# Output of a DFT surrogate for possibly hypothetical materials

Crystal & Symmetry & System & Functional & Result \\
\hline
La$_6$ThTe$_8$(001) slab & C2/m, monoclinic & - & ML-r²SCAN & H adsorption energy (r2SCAN) -0.54 eV \\
TiPtP & F-43m & (111) surface & ML-RPBE & DFT-RPBE CH$_3$ adsorption energy 0.49 eV \\